ML-r2SCAN+rVV10 predicts that a Ru (0001)/MoSi-terminated Mo₃Si (001) stack (remark: this method failed a lab check) has a work of separation (WoS) of 4.69 J/m². ML-r2SCAN+rVV10 predicts that an Os (0001)/N-terminated tungsten carbide-structured TaN (0001) stack (remark: this method failed a lab check) has a work of separation (WoS) of 3.76 J/m². ML-r2SCAN+rVV10 predicts that a Bi (0001)/BaO-terminated BaSnO₃ (001) stack (remark: this method failed a lab check) has a work of separation (WoS) of 0.36 J/m². ML-r2SCAN+rVV10 gives CuAu(101) on Sr-ended SrSnO3(010) (orthorhombic perovskite structure) (remark: this method failed a lab check) a work of separation (WoS) of 0.82 J/m².